amorphous Ta54In46 oxide by ML-DFT (r2SCAN) (remark: a learned potential made the glass) -> static dielectric constant 17.8
amorphous silicon aluminum lanthanum oxynitride (Si0.46Al0.44La0.1O1.436N0.196) by ML-hybrid DFT (HSE06) (remark: a learned potential made the glass) -> estimated gap with tail states 4.72 eV
BeInGaSe4 (beryllium indium gallium selenide) in I-4, neutral missing gallium atom (v_{Ga}), Ga-rich limit by ML-DFT (r2SCAN) -> formation energy 4.25 eV
Cr-Cu-Mg-Al compound Cr2Cu3Mg8Al6 in R-3m by ML-DFT (PBEsol) -> bulk modulus 74 GPa
a-Ca0.8Hf0.2O1.2 on single-layer molybdenum diselenide by ML-r²SCAN with hybrid band edges (remark: a learned potential made the glass; this method failed a lab check) -> electron barrier 2.98 eV
Se3S4 in R-3, Se–S exchange defect, charge: 0 by ML-DFT (r2SCAN) -> energy to exchange two nearby atoms 0.24 eV
Ag2ZrSO6 in P-1, (10-1) surface by an ML model of the study of adsorption in HSE06+D4 (starting from r²SCAN's structures) -> adsorption energy of H by HSE06+D4 0.66 eV
Ti-W-In compound Ti5WIn2 in I4/mmm by ML-DFT (r2SCAN) -> shear modulus 60 GPa
single-layer molybdenum diselenide supported on Nb2CS2 by ML-r²SCAN+rVV10 with HSE06 band edges (remark: this method failed a lab check) -> electron barrier 1.64 eV
Zr5ScSb3 (zirconium scandium antimonide) in P63/mmc by ML-DFT (r2SCAN) -> bulk modulus 110 GPa
Rh in the Cu matrix (T = 700 K) by ML-DFT (r2SCAN) -> free energy of segregation to grain boundaries -0.13 eV
junction between PbZr0.25Ti0.75O3 and strontium zirconate, coherently strained to (001)-oriented BaSnO3 by an ML model of a dielectric-dependent hybrid + SOC (remark: this method failed a lab check) -> electron barrier from the first layer into the second 2.08 eV
ZnPdF6(01-12) covered by rubidium calcium fluoride (100) by ML-r²SCAN+rVV10 with HSE06 band edges -> valence offset (film less substrate) 1.51 eV
Ca12Sc5In5Sb4 (calcium scandium indium antimonide) in Pbam, neutral missing indium atom (v_{In}), In-rich limit by ML-DFT (r2SCAN) -> formation energy 2.19 eV
amorphous SiO2/HfO2 gate stack with SrO_x dipole layer by ML-DFT (r2SCAN) (remark: a learned potential made the glass; this method failed a lab check; the HfO2 is largely crystalline) -> threshold shift -1.148 V
single-layer MoSi2N4 supported on thallium(10-10) by ML-r²SCAN+rVV10 with HSE06 band edges (remark: this method failed a lab check) -> electron barrier 0.08 eV